Within ML-HSE06 with spin–orbit coupling, the interface of AlP with InAs1−xPx (x = 0.625) on a (001) GaAs substrate (remark: this method failed a lab check) is found to have an electron barrier from the first layer into the second of 0.0 eV.
Within ML-HSE06 with spin–orbit coupling, the interface of Si1−xGex (x = 0.53125) with Ge on a (001) InP substrate (remark: this method failed a lab check) is found to have an electron barrier from the first layer into the second of 0.1 eV.
the interface of AlxGa1−xSb (x = 0.625) with GaSb on a (001) InP substrate was studied in ML-HSE06 with spin–orbit coupling (remark: this method failed a lab check), where its electron barrier from the first layer into the second equals 0.0 eV.
Within ML-HSE06 with spin–orbit coupling, the interface of Hg0.3125Zn0.6875S0.1875Se0.8125 with Ge on a (001) Si0.375Ge0.625 substrate (remark: this method failed a lab check) is found to have an electron barrier from the first layer into the second of 0.5 eV.
Within ML-HSE06 with spin–orbit coupling, the interface of InxGa1−xAs (x = 0.375) with In0.625Al0.375As0.625P0.375 on a (001) InP substrate (remark: this method failed a lab check) is found to have an electron barrier from the first layer into the second of 0.5 eV.
Within ML-HSE06 with spin–orbit coupling, the interface of AlN with In0.125Al0.375Ga0.5N on a (10−10) Al0.1875Ga0.8125N substrate (remark: this method failed a lab check) is found to have an electron barrier from the first layer into the second of -1.2 eV.
the interface of AlAs1−xSbx (x = 0.6875) with InxAl1−xAs (x = 0.3125) on a (001) In0.125Al0.875Sb substrate was studied in ML-HSE06 with spin–orbit coupling (remark: this method failed a lab check), where its electron barrier from the first layer into the second equals -0.3 eV.
Within ML-HSE06 with spin–orbit coupling, In0.125Ga0.875Sb/In0.125Al0.125Ga0.75Sb on ZnTe(001) (remark: this method failed a lab check) is found to have an electron barrier from the first layer into the second of 0.1 eV.
the interface of In0.125Ga0.875As0.25P0.75 with InxGa1−xAs (x = 0.3125) on a (001) GaP0.8125Sb0.1875 substrate was studied in ML-HSE06 with spin–orbit coupling (remark: this method failed a lab check), where its electron barrier from the first layer into the second equals -0.5 eV.
the interface of ZnSe with Al0.1875Ga0.8125As0.75Sb0.25 on a (001) GaAs substrate was studied in ML-HSE06 with spin–orbit coupling (remark: this method failed a lab check), where its electron barrier from the first layer into the second equals 0.1 eV.
Within ML-HSE06 with spin–orbit coupling, the interface of Al0.0625Ga0.9375As0.6875P0.3125 with CdxMg1−xSe (x = 0.125) on a (110) InP substrate (remark: this method failed a lab check) is found to have an electron barrier from the first layer into the second of 0.6 eV.
Within ML-HSE06 with spin–orbit coupling, the interface of GaSb with Al0.8125Ga0.1875As0.3125Sb0.6875 on a (001) InP substrate (remark: this method failed a lab check) is found to have an electron barrier from the first layer into the second of 0.0 eV.
the interface of GaAs1−xSbx (x = 0.5625) with InxGa1−xP (x = 0.9375) on a (001) InP substrate was studied in ML-HSE06 with spin–orbit coupling (remark: this method failed a lab check), where its electron barrier from the first layer into the second equals -0.2 eV.
Within ML-HSE06 with spin–orbit coupling, Al0.1875Ga0.8125N/In0.0625Al0.8125Ga0.125N on AlN(10−10) (remark: this method failed a lab check) is found to have an electron barrier from the first layer into the second of 0.5 eV.
Within ML-HSE06 with spin–orbit coupling, the interface of InxGa1−xAs (x = 0.375) with GaAs1−xSbx (x = 0.3125) on a (001) InP substrate (remark: this method failed a lab check) is found to have an electron barrier from the first layer into the second of 0.3 eV.
the interface of In0.1875Al0.125Ga0.6875As0.9375P0.0625 with AlAs1−xSbx (x = 0.625) on a (110) GaAs substrate was studied in ML-HSE06 with spin–orbit coupling (remark: this method failed a lab check), where its electron barrier from the first layer into the second equals -0.2 eV.
Within ML-HSE06 with spin–orbit coupling, the interface of GaAs1−xPx (x = 0.5625) with Al0.25Ga0.75As0.5625Sb0.4375 on a (001) GaAs substrate (remark: this method failed a lab check) is found to have an electron barrier from the first layer into the second of 0.1 eV.
Within ML-HSE06 with spin–orbit coupling, the interface of In0.3125Ga0.6875As0.25P0.75 with GaAs on a (001) MgS substrate (remark: this method failed a lab check) is found to have an electron barrier from the first layer into the second of -0.1 eV.
Within ML-HSE06 with spin–orbit coupling, the interface of CdS0.625Se0.1875Te0.1875 with In0.4375Al0.4375Ga0.125As on a (001) InP substrate (remark: this method failed a lab check) is found to have an electron barrier from the first layer into the second of 0.4 eV.
the interface of AlxGa1−xAs (x = 0.3125) with AlxGa1−xP (x = 0.9375) on a (001) GaAs substrate was studied in ML-HSE06 with spin–orbit coupling (remark: this method failed a lab check), where its electron barrier from the first layer into the second equals -0.5 eV.
the interface of AlP1−xSbx (x = 0.5625) with In0.625Al0.375As0.4375P0.5625 on a (001) AlP0.4375Sb0.5625 substrate was studied in ML-HSE06 with spin–orbit coupling (remark: this method failed a lab check), where its electron barrier from the first layer into the second equals -0.1 eV.
the interface of In0.125Al0.8125Ga0.0625N with ZnO on a (0001) ZnO substrate was studied in ML-HSE06 with spin–orbit coupling (remark: this method failed a lab check), where its electron barrier from the first layer into the second equals -0.9 eV.
Within ML-HSE06 with spin–orbit coupling, the interface of CdTe with InP on a (001) In0.375Ga0.625As substrate (remark: this method failed a lab check) is found to have an electron barrier from the first layer into the second of -0.3 eV.
Within ML-HSE06 with spin–orbit coupling, In0.3125Al0.6875Sb/Al0.125Ga0.875Sb on GaAs(001) (remark: this method failed a lab check) is found to have an electron barrier from the first layer into the second of 0.2 eV.
Within ML-HSE06 with spin–orbit coupling, the interface of Ge1−xSnx (x = 0.09375) with AlAs1−xPx (x = 0.4375) on a (001) InP substrate (remark: this method failed a lab check) is found to have an electron barrier from the first layer into the second of 0.2 eV.
Within ML-HSE06 with spin–orbit coupling, Al0.25Ga0.75As0.5Sb0.5/In0.125Al0.875As on InP(001) (remark: this method failed a lab check) is found to have an electron barrier from the first layer into the second of 0.0 eV.
Within ML-HSE06 with spin–orbit coupling, the interface of Si1−xGex (x = 0.875) with Al0.3125Ga0.6875As0.625P0.375 on a (001) Ge substrate (remark: this method failed a lab check) is found to have an electron barrier from the first layer into the second of 0.1 eV.
Within ML-HSE06 with spin–orbit coupling, the interface of HgxZn1−xTe (x = 0.625) with CdTe on a (110) CdTe substrate (remark: this method failed a lab check) is found to have an electron barrier from the first layer into the second of 0.7 eV.
Al0.875Ga0.125As0.1875P0.8125/In0.125Ga0.875As on GaAs(001) was studied in ML-HSE06 with spin–orbit coupling (remark: this method failed a lab check), where its electron barrier from the first layer into the second equals 0.1 eV.
Within ML-HSE06 with spin–orbit coupling, In0.9375Ga0.0625As0.9375Sb0.0625/In0.3125Ga0.6875As0.75Sb0.25 on InAs(001) (remark: this method failed a lab check) is found to have an electron barrier from the first layer into the second of 0.2 eV.
the interface of InxGa1−xAs (x = 0.9375) with In0.625Al0.375As0.5625P0.4375 on a (110) ZnS0.375Te0.625 substrate was studied in ML-HSE06 with spin–orbit coupling (remark: this method failed a lab check), where its electron barrier from the first layer into the second equals 0.6 eV.
Within ML-HSE06 with spin–orbit coupling, the interface of GaP1−xSbx (x = 0.625) with Al0.25Ga0.75As0.625Sb0.375 on a (001) InP substrate (remark: this method failed a lab check) is found to have an electron barrier from the first layer into the second of -0.1 eV.